Task: estimate the ML-DFT (r2SCAN) result for LaSn on amorphous ZrO2 (remark: a learned potential made the glass).
Answer: unrelaxed work of separation 2.8 J/m²

Q: What does ML-r2SCAN+rVV10 give for the (100) surface of NaRbC2O4 [I-4m2]?
A: The ionization potential is 5.6 eV.

Q: What does ML-r2SCAN+rVV10 give for K4BeAs2 [R-3m]?
A: The electron effective mass is 0.3 m_e.

Task: estimate the ML-DFT (r2SCAN) result for melt-quenched amorphous Si₀.₈₆N₀.₁₄ (remark: a learned potential made the glass).
Answer: formation energy 0.0 eV/atom

Task: estimate the ML-r2SCAN+D3 result for melt-quenched amorphous Se₆₄Si₁₂Te₂₄ (remark: a learned potential made the glass).
Answer: estimated gap without tail states 1.4 eV

Q: What does ML-DFT (r2SCAN) give for melt-quenched amorphous AlBOxNy (Al:B = 89:11, O:N = 59:41) (remark: a learned potential made the glass)?
A: The static dielectric constant is 9.

Q: What does ML-DFT (r2SCAN) give for a (121)-oriented surface of iron germanium sulfide [Pnma]?
A: The ionization potential is 5.1 eV.

Task: estimate the ML-DFT (r2SCAN) result for the (111) surface of YN [Fm-3m] (from the bulk band edges).
Answer: ionization potential 2.5 eV

Q: What does ML-r2SCAN+rVV10 give for CuAu(101) on MgGa2O4(001) (spinel structure) (remark: this method failed a lab check)?
A: The work of separation is 0.8 J/m².

Task: estimate the ML-r2SCAN+rVV10 result for hexagonal perovskite Ba₅Nb₄O₁₅.
Answer: bulk modulus 126 GPa

Q: What does ML-r2SCAN+rVV10 give for melt-quenched amorphous Zr₀.₃₂Hf₀.₂₇Si₀.₂₂Al₀.₁₉O₁.₉₀₅ (remark: a learned potential made the glass)?
A: The formation energy is -3.4 eV/atom.

Task: estimate the ML-DFT (r2SCAN) result for a (321)-oriented surface of Ti₃PdC [I4/mcm].
Answer: work function 3.6 eV